Machine-learning estimates, not calculations

## bcc Mo(111) grown on rhombohedral LaAlO3(01-12)
ML-r2SCAN+rVV10 results
remark: this method failed a lab check: work of separation
separation work: 1.84 J/m^2